Formula  Theory  Interface energy per unit area [J m⁻²]
Y3Si5–ZnSe(110) interface  ML-r2SCAN  -0.6
K–Ga2AsP(110) interface  ML-r2SCAN  -0.1
VSi2 on GaSb(001)  ML-r2SCAN  1.7
ZrAs–Ge(110) interface  ML-r2SCAN  0.9
ScNi2Ga–AlGaN2(10-10) interface  ML-r2SCAN  0.3
Mg2Y–BeTe(001) interface  ML-r2SCAN  -0.8
Mg–ZnSe(001) interface  ML-r2SCAN  -1.1
Nb5Si3–SiGe(100) interface  ML-r2SCAN  1.5
GdB6–β-Ga2O3(001) interface  ML-r2SCAN  -1.4
LaPd3 on GaP(001)  ML-r2SCAN  0.1
BeAu–Si(111) interface, with C segregated at the interface  ML-r2SCAN  0.9
Lu3Si5–AlGaN2(10-10) interface  ML-r2SCAN  0.2
ZrN on SiGe(001)  ML-r2SCAN  1.6
HfRh3–ZnS(001) interface  ML-r2SCAN  0.4
PdTe2–AlN(10-10) interface  ML-r2SCAN  2.0
Pt3Zn–CdS(0001) interface  ML-r2SCAN  0.9
La5Si3–AlAs(001) interface  ML-r2SCAN  -0.9
Y2C–ZnTe(110) interface  ML-r2SCAN  -1.0
HfN on Ga2AsP(001)  ML-r2SCAN  1.1
WGe2–ZnS(001) interface  ML-r2SCAN  1.4
YNi on BAs(001)  ML-r2SCAN  -0.8
AuAl2–AlN(10-10) interface  ML-r2SCAN  1.9
Cr on ZnO(0001)  ML-r2SCAN  0.2
IrTe2–Si(100) interface, with Al segregated at the interface  ML-r2SCAN  0.5
ErAu–ZnTe(110) interface  ML-r2SCAN  -0.3
Zr5Si3–N-terminated diamond(100) interface  ML-r2SCAN  2.0
PtCoO2–InAs(100) interface  ML-r2SCAN  -1.6
PdZn–Ge(110) interface  ML-r2SCAN  0.8
Er–CdTe(001) interface  ML-r2SCAN  -1.7
TiIr3–ZnSe(001) interface  ML-r2SCAN  1.0
TiCu2Al–Si(111) interface, with S segregated at the interface  ML-r2SCAN  0.4
PtAl2–Si(100) interface  ML-r2SCAN  1.0